Rough figures, taken from calculations and perturbed at random.

Approximate dielectric-dependent hybrid + spin-orbit coupling predicts the electron barrier from the first layer into the second for the interface of BaZrO3 with Ba0.5Pb0.5HfO3 on a (001) SrZr0.5Hf0.5O3 substrate (remark: this method failed a lab check: barrier for electrons) to be -0.1 eV.
Result for Cl migration by the vacancy mechanism in CdTe (F-43m, zinc-blende, on Te's site, paired with a vacancy of Te, charge +3) (remark: The guest and the vacancy have formal charges of one sign, so they may repel, and be kept together only by the definition; The lowest form's or the saddle's largest moves, in the smaller cell and then in HSE06, add up to over 0.8 Å, so HSE06's value is less sure), approximate HSE level, top of the highest hop in which the guest moves: 0.68 eV.
Approximate HSE | diffusion of In-site Y via In vacancies in InP (3- charge state) | top of the highest hop in which the guest moves | 0.89 eV
The approximate r²SCAN segregation energy (from the interior of Si) for the Ge/Si(001) heterojunction with H incorporated interstitially at the interface (impurity sheet density 1.69×10¹⁴ cm⁻²) is about 0.00 eV.
The approximate r2SCAN with HSE06 band edges data give the electron barrier for SiGe(110) covered by Nb3Au2 (remark: this method failed its lab check) as 0.95 eV.
This section concerns interstitial Mg (Mg_i) diffusion in ordered crystalline InGaZnO4 (P2/m, 2+ charge state), whose migration barrier (along [0 1 0]) in approximate HSE is 0.75 eV.
Note on amorphous Zn0.6Ti0.4O1.4 on top of 4H-SiC (remark: a learned potential made the glass): hole barrier with approximate r2SCAN with hybrid band edges is 2.05 eV.
For diffusion of Sn-site Ga via Sn vacancies in rutile SnO2 (P4_2/mnm, 5- charge state) (remark: r2SCAN's barrier changed by -0.32 eV from the smaller supercell to the larger, so it may not be converged in the cell's size; The guest and the vacancy have formal charges of one sign, so they may repel, and be kept together only by the definition), the top of the highest hop in which the guest moves expected from approximate r²SCAN is 1.5 eV.
Approximate r²SCAN | Sn on Si's site next to a vacancy of Si in diamond cubic Si (Fd-3m) | lowest energy found relative to the nearest pair (charge 0, 4.52 Å apart) | 1.3 eV
Using approximate r²SCAN, we find that the segregation energy per defect for a Σ3(111) grain boundary in W (structure 2) with a vacancy at the compressed site is -4.28 eV.
Using approximate r²SCAN, we find that the unrelaxed work of separation for Sn3Pt on amorphous HfO2 (remark: a learned potential made the glass) is 0.6 J/m².
When S_Ge or S_Si at the Si0.5Ge0.5/Si(001) interface (impurity sheet density 1.69×10¹⁴ cm⁻²) (remark: the alloy is an ordered stand-in) is treated with approximate HSE, the energy relative to the main interface site (in place of Si, in the first atomic layer of Si) is about 0.0 eV.
